Estimated by a model fitted to DFT

## zircon-type HfSiO4 (110)/orthorhombic SiSe2 (100) interface
ML-r2SCAN+rVV10 results
work of interfacial separation: 0.17 J m-2

## rhombohedral NdAlO3 (10-14)/cubic PrN (100) interface
ML-r2SCAN+rVV10 results
work of interfacial separation: 1.09 J m-2

## rhombohedral HgIn (01-12)/cubic CoSi2 (111) interface
ML-r2SCAN+rVV10 results
work of interfacial separation: 1.64 J m-2

## fcc Pb (100)/tetragonal Zr5Te4 (100) interface
ML-r2SCAN+rVV10 results
work of interfacial separation: 0.83 J m-2